# Output of a DFT surrogate for real and hypothetical materials

cubic scandia (Ia-3, #206), vacancy-mediated Sc self-diffusion, ion charge: 3, path: the easiest by ML-r2SCAN on a learned potential's paths → diffusion barrier 2.32 eV